Machine-learning estimates for possibly hypothetical materials.

LaTbCdTe₄ [P2₁/c] by ML-r2SCAN+rVV10 → bulk modulus 41 GPa
ThSn₂Sb₃Cl₃ [R-3m] by ML-r2SCAN+rVV10 → predicted band gap 0.5 eV
Bi (0001)–ML GeSe interface by ML-r2SCAN+rVV10 → unrelaxed work of separation 0.4 J/m²
amorphous SiO₂/Be₃Hf interface by ML-r²SCAN (remark: a learned potential made the glass) → unrelaxed work of separation 2.6 J/m²
HfN (100)–ML SnS interface by ML-r2SCAN+rVV10 → unrelaxed work of separation 1.9 J/m²
Co₅O₄(TeO₃)₂Br₃ [C2/m] by ML-r²SCAN → electronic permittivity 4.5
La₆MgSi₂ [Pc] by ML-r²SCAN → resistivity at 300 K 314 μΩ cm
SrBaCuO₃ [C2/m], neutral Cu-site vacancy, Cu-rich by ML-r²SCAN → defect formation energy 1.6 eV
C₁₁H₁₃Sb₅ [C2/c] by ML-r2SCAN+rVV10 → hole mass 1.5 m_e
β-In0.5Ga1.5O3/β-AlLu0.5Ga0.5O3 on β-Ga2O3(−201) by an ML model of a dielectric-dependent hybrid with spin–orbit coupling (remark: this method failed a lab check) → hole barrier from the first layer into the second 0.3 eV
SbTa3Y4O16 [C222] by ML-HSE → predicted band gap 5.1 eV
lead(II) carbonate [Amm2], vacancy-mediated O self-diffusion, ion charge: -2, path: the easiest by ML-r2SCAN on a learned potential's paths → migration barrier 0.4 eV